Surrogate-model predictions for possibly hypothetical materials.

[ML-r2SCAN+rVV10] Pnnm CrB4 (101)/P-3m1 SrMg2N2 (0001) (remark: this method failed a lab check): W_sep = 1.65 J/m²
[ML-r2SCAN+rVV10] R-3m KBiS2 (10-14)/Fd-3m C (111) (remark: this method failed a lab check): W_sep = 2.19 J/m²
[ML-r2SCAN+rVV10] P63/mmc MoSe2(0001) on P42/mnm TaO2(101), fit 2 (remark: this method failed a lab check): W_sep = 0.71 J/m²
[ML-r2SCAN+rVV10] Pca21 CoAsS (120)/P63mc GaN (10-10) (remark: this method failed a lab check): W_sep = 1.38 J/m²
[ML-r2SCAN+rVV10] P4/nmm BiOF (001)/Fm-3m TaN (100) (remark: this method failed a lab check): W_sep = 1.21 J/m²
[ML-r2SCAN+rVV10] P4/nmm BaHCl (001)/R-3m RbHoO2 (10-11) (remark: this method failed a lab check): W_sep = 0.34 J/m²
[ML-r2SCAN+rVV10] Im-3m Fe (110)/Fm-3m Cu (111) (remark: this method failed a lab check): W_sep = 4.05 J/m²
[ML-r2SCAN+rVV10] Pna21 ZnCl2 (010)/P-4m2 HgCdTe2 (100) [zincblende (110)], lattice match 4 (remark: this method failed a lab check): W_sep = 0.41 J/m²